crystal, space group, case, functional, remark, result
SnC2NH8I2Br, P1, -, "ML-HSE06, on the structure from r2SCAN", -, high-frequency dielectric constant (HSE06) 3.88
Ti10Ga3Sb3, P-62m, -, ML-r2SCAN, -, plasma frequency ωp 2.06 eV
Ag4P3Se4, P-1, "(10-1) face, from the bulk band edges", ML-r2SCAN+rVV10, -, IP 5.40 eV
ScPd3 on ZnSe(001), -, -, ML-r2SCAN, -, γ_int 0.23 J m-2
Ba5(HAsO4)2(AsO4)2·4H2O, C2/c, -, ML-r2SCAN, -, predicted band-gap energy 4.83 eV
LaPtCu2Al2, P-31m, -, ML-r2SCAN, -, plasma frequency ωp 4.83 eV
two-layer RhTe, -, -, ML-r2SCAN+rVV10, this method failed a lab check, energy per unit area required to separate the layers 0.690 J m-2
a-SbSeS (atomic ratio Sb:Se:S = 7:28:65), -, -, an ML model of a learned potential, -, specific mass 2.94 g/cm3
"Si0.4375Ge0.4375Sn0.125/SiGe (68.75% Ge) heterojunction, strained to Si (001)", -, -, ML-HSE06 + SOC, this method failed a lab check, conduction band offset (Si0.3125Ge0.6875 relative to Si0.4375Ge0.4375Sn0.125) 0.13 eV
MgMn6Nb10Zn6Ag, Immm, -, ML-r2SCAN, -, plasma frequency ωp 2.35 eV
ScGa2/Ge(001) interface, -, -, ML-r2SCAN, -, γ_int 0.48 J m-2
HfN(100)/ML WSi2N4, -, -, ML-r2SCAN+rVV10, -, unrelaxed W_sep 0.70 J m-2
Sr3In3Al, C2/m, -, ML-r2SCAN, -, plasma frequency ωp 2.58 eV
ErPO3NH3, P6_3, -, ML-r2SCAN, -, electronic part of the relative permittivity (εel) 3.11
SrCu2O4, I4_1/a, "(110) face, from the bulk band edges", ML-r2SCAN, -, IP 5.53 eV
Y2CoSn4Ge2, I4/mmm, -, ML-r2SCAN, -, plasma frequency ωp 4.15 eV